# Predictions of a model fitted to DFT for possibly hypothetical materials

[ML-r2SCAN+rVV10] Mo(110)/C-ended Ti₃AlC(111) (antiperovskite type) interface (remark: this method failed a lab check): ideal work of separation = 5.41 J/m2
[ML-r2SCAN] Y3Si5 on ZnSe(110): interface energy = -0.56 J/m2
[an ML model of a dielectric-dependent hybrid with spin–orbit coupling] LaLu₀.₇₅Al₀.₂₅O₃/CaSn₀.₇₅Zr₀.₂₅O₃ interface (substrate: K₀.₅Na₀.₅Ta₀.₇₅Nb₀.₂₅O₃(001)) (remark: this method failed a lab check): CBO (CaZr₀.₂₅Sn₀.₇₅O₃ relative to LaAl₀.₂₅Lu₀.₇₅O₃) = -1.89 eV
[ML-r2SCAN+rVV10] Cs₄Ag₃RbCl₈ in R3̄m: average electron effective mass = 0.46 m0
[ML-r2SCAN+rVV10] EuNa₄Si₂Te₆ in C2: average electron effective mass = 0.65 m0
[ML-r2SCAN+rVV10] N₈I₁₀ in P2₁/c: mh* = 1.59 m0
[ML-r2SCAN] (2 0 1̄)-oriented RbTe₂O₆ surface in C2/m: ionization energy = 5.50 eV
[ML-r2SCAN] PtSb on top of Si(110), with segregated P: interface energy = 0.05 J/m2
[ML-r2SCAN] ordered GeTe₀.₂Se₀.₂S₀.₆ in P4₁22: clamped-ion permittivity ε∞ computed with the r2SCAN functional = 23.2
[ML-r2SCAN+rVV10] BeCd₃Se₄ in P4̄3m (remark: without LO-TO splitting): top zone-centre optical mode = 426 1/cm
[an ML model of a dielectric-dependent hybrid with spin–orbit coupling] β-Ga₁.₅Al₀.₅O₃/β-Al₀.₅In₀.₂₅Ga₁.₂₅O₃ interface (substrate: β-Al₁.₂₅In₀.₂₅Ga₀.₅O₃(010)) (remark: this method failed a lab check): VBO (β-Al₀.₅Ga₁.₅O₃ relative to β-Al₀.₅In₀.₂₅Ga₁.₂₅O₃) = -0.05 eV
[ML-r2SCAN] Zn₃SmC in P3m1: intrinsic resistivity at 300 K = 28.5 μΩ cm
[ML-r2SCAN] NaSb₃O₈ in Ibam, at a temperature of 300 K: lattice thermal conductivity κl in the absence of isotopic disorder = 4.3 W m⁻¹ K⁻¹
[ML-r2SCAN] Co₂SrGe₂ in I4/mmm, Co_Ge–Ge_Co double antisite, charge: 0: energy cost of swapping two nearby atoms = 2.58 eV
[ML-r2SCAN] VNi₂Ga on top of Si(100), with segregated Hf: interface energy = 0.04 J/m2
[ML-r2SCAN+rVV10] Pb₄CaTe₅ in I4/mmm: average electron effective mass = 0.207 m0
[ML-DD-r2SCANH with spin-orbit coupling] Sr3I8Br4 in R3: estimated band gap Eg = 2.93 eV
[ML-r2SCAN] PdGa₂Al₅Sc₇ in Ama2: estimated band gap Eg = 0.00 eV
[ML-r2SCAN with HSE06 band edges] ScPt₃ on top of Si(110) (remark: this method failed a lab check): Schottky barrier Φn = 0.60 eV
[an ML model of a dielectric-dependent hybrid with spin–orbit coupling] PbTi₀.₇₅Hf₀.₂₅O₃/AgTaO₃ interface (substrate: KNbO₃(001)) (remark: this method failed a lab check): CBO (AgTaO₃ relative to PbHf₀.₂₅Ti₀.₇₅O₃) = 0.37 eV
[ML-r2SCAN] CdDy₄ in I4/mmm: bulk modulus B = 46.2 GPa
[ML-r2SCAN+rVV10] 1L-MoSe₂ contacted by TaSe₂: rigid work of separation = 0.32 J/m2
[ML-HSE06 with spin–orbit coupling] In0.3125Al0.6875N/In0.3125Al0.1875Ga0.5N on AlN(0001) (remark: this method failed a lab check): CBO (In₀.₃₁₂₅Al₀.₁₈₇₅Ga₀.₅N relative to In₀.₃₁₂₅Al₀.₆₈₇₅N) = -0.36 eV
[ML-r2SCAN+rVV10] 1L-Bi₂Te₃ contacted by Ir(111): rigid work of separation = 1.63 J/m2
[ML-r2SCAN] (1 3 2)-oriented TaZr₃N₄ surface in Cmmm: specific surface energy = 1.53 J/m2
[ML-r2SCAN] (1 1 2̄)-oriented Co₂NbSc surface in P2₁/m: specific surface energy = 1.97 J/m2
[ML-r2SCAN] Au₅U in F4̄3m, neutral Au vacancy (V(Au)), Au-rich chemical potentials: formation energy = 0.63 eV
[ML-r2SCAN with HSE06's shift] amorphous Si45Hf45Ti10 oxide (remark: a learned potential made the glass; this method failed a lab check): estimated Tauc band gap = 4.50 eV
[ML-r2SCAN] (1 1 0)-oriented GaTa₄Y surface in Cmmm: specific surface energy = 1.99 J/m2
[ML-HSE06] Ag2HgGeTe4 in P21: estimated band gap Eg = 0.67 eV
[ML-r2SCAN] face-centered cubic aluminium, In in dilute solid solution: enthalpy of solution from the pure element = 0.82 eV
[ML-r2SCAN] elemental ruthenium in P6₃/mmc, Si in dilute solid solution: enthalpy of solution from the pure element = -0.48 eV